Output of a DFT surrogate for known or invented materials.

When Fe and Ba on each other's sites in BaFe2(PO4)2 (P1, #1) (charge: 0) is calculated with ML-r2SCAN+U, the energy to exchange two nearby atoms is 2.67 eV. When Cd2Si2SbAs3 (C2, #5) is calculated with ML-r2SCAN, the bulk modulus is 62 GPa. When Bi28Se27Sb26P19 glass is calculated with ML-r2SCAN+rVV10 (remark: a learned potential made the glass), the Young's modulus is 29.2 GPa. When SiO2-La2O3-Al2O3 glass (molar ratio 74.2:17:8.8) is calculated with ML-r2SCAN (remark: a learned potential made the glass), the static dielectric constant is 9.4. We ran ML-HSE06 on CuZrSe2 (P2_1/m, #11) and found that its predicted band gap is 0.00 eV. When amorphous As26Sb15Se59 is calculated with ML-r2SCAN with HSE06's shift (remark: a learned potential made the glass; this method failed a lab check), the predicted Tauc gap is 1.47 eV. When HfAsTe (Immm, #71) is calculated with ML-r2SCAN, the bulk modulus is 89 GPa. We ran ML-r2SCAN on the (001) surface of Mn3C4Si (I4/mmm) and found that its surface energy is 1.37 J/m2. When Cc BiScO3 (010) covered by Fm-3m SrS (100) is calculated with ML-r2SCAN+rVV10 (remark: this method failed a lab check), the work of separation is 0.90 J/m². We ran ML-r2SCAN on amorphous Ta39Si35Al26 oxide (remark: a learned potential made the glass) and found that its predicted gap with tail states is 3.74 eV. When a sulfur-on-zinc antisite (SZn) in CaBeZn2S4 (P1, #1) is calculated with ML-HSE06 (remark: further charges may be stable), the transition level above valence band (+1/0) is 0.87 eV. When I dissolved in Co (hcp) at 550 K is calculated with ML-r2SCAN, the free energy of segregation to grain boundaries is -1.16 eV. We ran ML-r2SCAN+rVV10 on Sb37Se28Te24Ge11 glass (remark: a learned potential made the glass) and found that its density is 5.48 g/cm³. We ran ML-r2SCAN+rVV10 with HSE06 band edges on Ga (010) on a TiO2-terminated cubic perovskite-structured SrTiO3 (001) substrate and found that its electron barrier is 0.23 eV. We ran ML-r2SCAN+rVV10 with HSE06 band edges on I-42d CuGaS2 (101) covered by P2_1/c NdPO4 (010) (remark: 4f levels left out) and found that its valence offset (film less substrate) is -2.99 eV. We ran ML-HSE06 on Mg on Tm's site in RbTmO2 (R-3m) (remark: further charges may be stable; 4f levels left out) and found that its transition level above valence band (0/-1) is 0.77 eV. When NbCr2 on top of β-Ga2O3 (001) is calculated with ML-r2SCAN with HSE06 band edges (remark: this method failed a lab check), the electron barrier is 0.15 eV. We ran ML-r2SCAN+rVV10 on Te57Se39Sb4 glass (remark: a learned potential made the glass) and found that its Young's modulus is 17.5 GPa. We ran ML-r2SCAN on NiPt4Zn5 (P4/mmm, #123) and found that its formation energy is -0.54 eV/atom. We ran ML-r2SCAN on a neutral vacant hydrogen site (VH) in Tc6Ru2H (Fm-3m, #225) (H-rich limit) and found that its formation energy is 1.27 eV. When the Zr2Au (3 1 2) surface (I4/mcm, #140) is calculated with ML-r2SCAN+rVV10, the work function is 3.91 eV. We ran ML-r2SCAN+rVV10 on CdPt2SeS4 (P1) and found that its mean electron effective mass is 0.53 m_e. We ran ML-r2SCAN on the Sr2Ni2GeP (1 0 0) surface (Cmc2_1, #36) and found that its work function is 1.70 eV. We ran ML-r2SCAN with hybrid band edges on the a-W0.8Ti0.2O2/4H-SiC interface (remark: a learned potential made the glass; this method failed a lab check) and found that its electron barrier is -0.02 eV.